These calculated values have been blurred a little, so none is exact

Q: What does approximate hybrid DFT (HSE06) give for a vanadium atom occupying a silicon lattice site neighboring a chlorine atom occupying a carbon lattice site in 4H-SiC in P6_3mc?
A: The transition level ε(2+/+) measured from the VBM is 2.2 eV.

Q: What does approximate HSE06 give for the F_O-H_i complex in monoclinic HfO2?
A: The position of the 0/-2 level above the VBM is 5.76 eV.

Task: estimate the approximate HSE06 result for C on Si's site in α-quartz SiO2.
Answer: thermodynamic +1/0 level above the valence band 0.96 eV

Task: estimate the approximate HSE06 result for Hf on the Al site next to Si replacing an Al atom in α-Al2O3.
Answer: location of ε(+2/0) above the valence band edge 5.51 eV

Q: What does approximate HSE06 give for the C_S-F_S complex in bulk 2H-MoS2 (remark: at or just beyond a band edge in HSE06)?
A: The thermodynamic charge transition level (-2/-3) from the valence band is 1.26 eV.